These calculated values have been blurred a little, so none is exact

compound; symmetry; case; theory; remark; result
monoclinic HfO2; P21/c; Al on Hf's site next to Si on Hf's site; approximate HSE06; -; (0/-1) level measured from the valence band maximum 1.22 eV
4H-SiC; P63mc; V_Si-H_i pair; approximate HSE06; v_Si–H_i can rearrange into a lower defect; (-1/-2) level measured from the valence band maximum 2.18 eV